Calculated results with some random noise added

[approximate HSE06] HfZrO4 (Pc), nearest-neighbor pair of a Ta_Hf substitution and Ga in place of one Hf atom, an ordered alloy: E(0/-1) − E_VBM = 5.11 eV